HfO2 with a crystalline MoTiN2 overlayer was studied in ML-r2SCAN (remark: a learned potential made the glass), where its work of adhesion Wad for rigid separation equals 1.99 J/m2.

crystalline AlMo on amorphous ZrO2 with 4.5 O/nm² between them was studied in ML-r2SCAN (remark: a learned potential made the glass), where its work of adhesion Wad for rigid separation equals 3.09 J/m2.

Within ML-r2SCAN, BeNb on amorphous Al2O3 with 2 O/nm² between them (remark: a learned potential made the glass) is found to have a work of adhesion Wad for rigid separation of 2.68 J/m2.

ZrO2 with an InIr overlayer was studied in ML-r2SCAN (remark: a learned potential made the glass), where its work of adhesion Wad for rigid separation equals 0.80 J/m2.

Al2O3 with a TlV overlayer was studied in ML-r2SCAN (remark: a learned potential made the glass), where its work of adhesion Wad for rigid separation equals 0.40 J/m2.

Al2O3 with a Hf3Nb overlayer, with 4.5 O/nm² at the interface was studied in ML-r2SCAN (remark: a learned potential made the glass), where its work of adhesion Wad for rigid separation equals 2.92 J/m2.

Within ML-r2SCAN, HfO2 with a largely disordered Zr3Ba overlayer, with 7 O/nm² at the interface (remark: a learned potential made the glass) is found to have a work of adhesion Wad for rigid separation of 3.12 J/m2.

SiO2 with a Lu3W overlayer was studied in ML-r2SCAN (remark: a learned potential made the glass), where its work of adhesion Wad for rigid separation equals 3.20 J/m2.

Os3Ti on amorphous HfO2 with 4.5 O/nm² between them was studied in ML-r2SCAN (remark: a learned potential made the glass), where its work of adhesion Wad for rigid separation equals 3.32 J/m2.

Within ML-r2SCAN, HfO2 with a crystalline Mo3NbC4 overlayer (remark: a learned potential made the glass) is found to have a work of adhesion Wad for rigid separation of 1.34 J/m2.

ZrO2 with a crystalline Ta3YN4 overlayer was studied in ML-r2SCAN (remark: a learned potential made the glass), where its work of adhesion Wad for rigid separation equals 1.98 J/m2.

largely disordered CaMo on amorphous HfSiO4 was studied in ML-r2SCAN (remark: a learned potential made the glass), where its work of adhesion Wad for rigid separation equals 3.03 J/m2.

Within ML-r2SCAN, HfO2 with a Hf3Au overlayer (remark: a learned potential made the glass) is found to have a work of adhesion Wad for rigid separation of 3.59 J/m2.

Al2O3 with a Bi3Ti overlayer was studied in ML-r2SCAN (remark: a learned potential made the glass), where its work of adhesion Wad for rigid separation equals 0.34 J/m2.

Within ML-r2SCAN, Al2O3 with a GaTa overlayer (remark: a learned potential made the glass) is found to have a work of adhesion Wad for rigid separation of 0.91 J/m2.

SiO2 with a crystalline Mn3PtSb4 overlayer was studied in ML-r2SCAN (remark: a learned potential made the glass), where its work of adhesion Wad for rigid separation equals 0.04 J/m2.